Machine-learning estimates, not calculations

{"formula": "monoclinic HfO2", "case": "Be occupying one Hf site and a single Ca atom replacing Hf on neighbouring sites", "xc": "estimated HSE06", "binding energy (positive if they attract) (Fermi level at the host's own trapped hole's level) [eV]": 1.4}